ML estimates for possibly hypothetical materials

ML-r2SCAN run on FeInO3 (space group R-3), (11-20) surface finished: surface energy σ = 1.31 J/m²
ML-HSE06 with spin–orbit coupling run on CdSTe (Te content 87.5%)–HgMgTe (Hg content 56.25%) heterointerface on CdTe(001) (remark: this method failed a lab check) finished: valence band offset ΔEv (positive if lower in Hg0.5625Mg0.4375Te) = -0.04 eV
ML-r2SCAN run on As5 Hf2 N5 Ru8(111) surface (space group P-4m2, tetragonal) finished: vacuum work function = 4.54 eV
ML-r2SCAN run on CsCl-type YAg(110) surface finished: vacuum work function = 3.35 eV